Estimated by a model fitted to DFT

HfZrO4 (space group Pc), Cr interstitial in the first coordination shell of Sb substituting for Zr, an ordered alloy by ML-estimated HSE06 → charge-conserving binding energy for Sb_Zr(+1) + Cr_i(+2) → Sb_Zr–Cr_i(+3) -0.03 eV